Estimates, from a fitted model

Columns: ML-estimated lattice constant c [Å]; ML-estimated Debye temperature [kelvins]; ML-estimated point of fusion [K]; ML-estimated hardness [GPa]
Pb10(VO4)6(OH)2 [P63/m]: 8.00 230 1095 2.47
YSBr [P3m1, no. 156]: 11.50 209 1497 1.81
defect chalcopyrite HgAl2Te4: 11.49 182 1141 1.71
Na0.66K0.34GaSe2 [I-42d, no. 122]: 9.90 193 1009 1.55
Hf2In0.99Mg0.01C [P63/mmc]: 15.63 358 2483 4.47
Ca0.8Sr0.2Co1.93As2 [I4/mmm, no. 139]: 11.47 274 1386 5.2
BrF6Li [R-3, no. 148]: 12.41 256 427 1.46
Cu2CdSn0.76Ge0.24Se4 [I-4, no. 82]: 11.21 224 1036 2.13
Zn2NF (zinc nitride fluoride) [I41/amd, no. 141]: 9.59 405 1477 4.87
H10AgO6Br [P41]: 6.89 271 451 0.86
Ni5TlAs [P4/mmm]: 6.77 310 1204 3.22
PrSbOsO [P4/nmm, no. 129]: 8.82 268 1943 5.9
YGa1.92Al0.08 [P6/mmm]: 4.407 336 1582 3.79
RhErSr3S6 [R-3c, no. 167]: 14.08 291 1724 3.72
LaPTl [P-62m, no. 189]: 8.09 187 1388 2.40
SnH8N4Cl4 [P-421c]: 8.06 244 393 0.64
InRhF6 [R-3]: 15.65 317 1071 4.05
RuHo2C2 [I4/mmm, no. 139]: 10.51 340 2023 7.9
Cs2CaC2O6 [R-3m, no. 166]: 17.98 274 1157 2.77
KSe7Ge8 [P63mc, no. 186]: 14.24 196 750 1.55
PtRb2N2 [P-3m1, no. 164]: 7.28 185 960 2.37
Tb2SbAu2 [P4/mbm, no. 127]: 5.11 204 1715 3.79
Ba2NF [I41/amd, no. 141]: 13.76 220 1499 2.95
RbKS [P4/nmm, no. 129]: 8.20 202 1048 0.52